# Approximate values from a learned model for known or invented materials (not first-principles results)

BaPtZnAl2 (I4mm)
functional: ML-r²SCAN
Fermi-level DOS including spin-orbit effects: 0.515 per eV per atom